{"compound": "Sb₂AsS₂", "space_group": "C2/m, #12", "system": "O-on-S substitution (OS)", "method": "ML-r2SCAN+rVV10 with HSE06 band edges", "remark": "further charges may be stable", "transition level above valence band (+1/0) [eV]": 0.01}
{"compound": "melilite-type Ba₂MgGe₂O₇", "system": "Bi-on-Ge substitution (BiGe)", "method": "ML-r2SCAN with HSE06 band edges", "remark": "further charges may be stable", "transition level above valence band (+1/0) [eV]": 3.08}
{"compound": "Cd₂Zn₃Se₃S₂", "space_group": "Cmc2₁, #36", "system": "Zn-site vacancy (VZn)", "method": "ML-r2SCAN with HSE06 band edges", "remark": "further charges may be stable", "transition level above valence band (+1/0) [eV]": 0.28}
{"compound": "ScAs", "space_group": "F-43m", "system": "Si on Sc's site", "method": "ML-HSE06", "remark": "further charges may be stable", "transition level above valence band (+1/0) [eV]": 1.90}